Output of a DFT surrogate for real and hypothetical materials (not calculations):

Calculations on Ag2Al (Cmcm) with ML-r²SCAN yield an elastic stiffness constant C44 of 36.0 GPa.